Compound, Method, Remark, Static k value
non-crystalline Al33.6Zr10O28.2N28.2, ML-r²SCAN, a learned potential made the glass, 14
non-crystalline Al26Si9Hf2.6O62.3, ML-r²SCAN, a learned potential made the glass, 8
amorphous Mo53Mg47 oxide, ML-r²SCAN, a learned potential made the glass, 12
amorphous Ni73Te27 oxide, ML-r²SCAN, a learned potential made the glass, 14
non-crystalline Ti12Hf10.7Zr10.7O66.7, ML-r²SCAN, a learned potential made the glass, 24
amorphous As29In21Te29Se21, ML-r²SCAN, a learned potential made the glass, 20
amorphous S78Ca18Co4 oxynitride with 58% N, ML-r²SCAN, a learned potential made the glass, 9
TeO2-doped WO3 glass (18 mol% TeO2), ML-r²SCAN, a learned potential made the glass, 15
non-crystalline Ti25.9Ba11.1O63, ML-r²SCAN, a learned potential made the glass, 21
amorphous Y29Zr27Hf25Al19 oxide, ML-r²SCAN, a learned potential made the glass, 19
amorphous Al62B26Au12 oxide, ML-r²SCAN, a learned potential made the glass, 8
non-crystalline Ti16.5La14.7B5.5O63.3, ML-r²SCAN, a learned potential made the glass, 22